ML estimates for real and hypothetical materials:

ML-r2SCAN with HSE06's shift run on amorphous Ge29Sb17Te54 (remark: a learned potential made the glass; this method failed a lab check) finished: estimated Tauc-plot optical bandgap = 0.50 eV
ML-r2SCAN with HSE06's shift run on amorphous AlSiHfOxNy (Al:Si:Hf = 63:20:17, O:N = 85:15) (remark: a learned potential made the glass; this method failed a lab check) finished: estimated Tauc-plot optical bandgap = 5.06 eV
an ML model of a dielectric-dependent hybrid + spin-orbit coupling run on interface of La0.5Bi0.5Al0.75In0.25O3 with K0.5Na0.5TaO3, coherently strained to (001)-oriented Sr0.5Pb0.5Zr0.25Sn0.75O3 (remark: this method failed a lab check) finished: valence band step from K0.5Na0.5TaO3 to La0.5Bi0.5Al0.75In0.25O3 = 0.22 eV
ML-r2SCAN+rVV10 run on amorphous Lu0.95Ba0.05O1.475 (remark: a learned potential made the glass) finished: dens. = 9.01 g/cc
ML-HSE06 + spin-orbit coupling run on interface of AlGaAs (Al content 68.75%) with Si0.5625Ge0.34375Sn0.09375, coherently strained to (001)-oriented Si0.25Ge0.75 (remark: this method failed a lab check) finished: valence band step from Si0.5625Ge0.34375Sn0.09375 to Al0.6875Ga0.3125As = -0.61 eV
an ML model of the study of adsorption in HSE06 (starting from r2SCAN's structures) run on HfPt3 in P63/mmc, (20-21) surface finished: HSE06 ΔE_ads(H) = -0.80 eV
ML-RPBE run on ScTa27As18S18 (100) in Cm finished: ΔE_C (RPBE) = 3.43 eV
ML-r2SCAN+rVV10 run on Ni5AlP in P4/mmm finished: compression modulus = 213 GPa
ML-DFT-r2SCAN run on AgIn3Sn in P-31m finished: compression modulus = 47.5 GPa
ML-r2SCAN+rVV10 with HSE06 band edges run on monolayer GaTe on Ni(111) (remark: this method failed a lab check) finished: barrier height Φ_Bn = 0.70 eV
ML-r2SCAN+rVV10 with HSE06 band edges run on Sb2S3(100) (Pnma) covered by NiSb(10-10) (P6_3/mmc) (remark: this method failed a lab check) finished: barrier height Φ_Bn = 0.59 eV
ML-DFT-r2SCAN run on Sc8CoIn3 in P6_3mc finished: shear modulus of elasticity = 42.8 GPa
ML-DFT-r2SCAN run on HfSc3VMoRu4 in Fm-3m finished: Drude plasma frequency = 3.93 eV
ML-DFT-r2SCAN run on RbHTeO3 in P-1 finished: CBM effective mass = 1.24 m_0
ML-r2SCAN+U and HSE06 run on CuFeO(PO4) in Pnma finished: ε(0) = 10.2
ML-r2SCAN+rVV10 with HSE06 band edges run on Pd(001)/LiCl(110) (rock salt structure) finished: barrier height Φ_Bn = 4.14 eV